Calculated results with some random noise added

* monoclinic HfO2 [P21/c], complex of silicon at a hafnium site and titanium replacing a hafnium atom: approximate HSE06 (remark: some electrons of Si_Hf–Ti_Hf(-3) may be the host's own) depth of the -2/-3 level below the CBM 0.39 eV
* wurtzite ZnO [P63mc], silver substituting for zinc next to a sulfur atom occupying an oxygen site: approximate HSE06 (remark: Ag_Zn–S_O(+5) can rearrange into a lower defect; Ag_Zn–S_O(+5) has rearranged away from the named sites; the host may rearrange around Ag_Zn–S_O(+5); Ag_Zn–S_O(+5) may not be converged) transition level below conduction band (+5/+3) 2.15 eV
* α-quartz SiO2, S-on-O substitution adjacent to Ga at a site normally held by Si: approximate HSE06 (remark: Ga_Si–S_O(+3) has rearranged away from the named sites; Ga_Si–S_O(+3) may not be converged) transition level below conduction band (+3/+2) 7.11 eV
* c-BN, nearest-neighbor pair of substitutional carbon on the nitrogen sublattice and beryllium at a boron site: approximate HSE06 0/-1 thermodynamic level below the CBM 3.75 eV